- Cs8AuTl3In5Cu3 (R3c): ML-r²SCAN+rVV10 bulk modulus B_0 14.2 GPa
- H4BaO (P4/nmm): ML-r²SCAN ΔH_f -0.96 eV atom⁻¹
- K4Mg7Sn6Sb10 (R3c), (0001) surface: ML-r²SCAN surface energy per unit area 0.33 J/m^2
- Pnma Sb2Se3(100) on F-43m AlAs(100): ML-r²SCAN+rVV10 (remark: this method failed a lab check) work of separation W_sep 0.59 J/m^2
- Sr2HfO4 (I4/mmm), Br-on-O substitution: ML-r²SCAN with HSE06 band edges (remark: further charges may be stable) (0/+1) charge transition level above the VBM 5.04 eV
- amorphous Ge24Se29Te47: ML-r²SCAN+rVV10 (remark: a learned potential made the glass) Young's modulus 17.5 GPa
- Na4HfAg2PtO8 (P2_1/c): ML-DD-r²SCANH predicted bandgap energy 1.53 eV
- HfV2Pd4Sb4 (I-42m): ML-r²SCAN electron effective mass 1.44 m0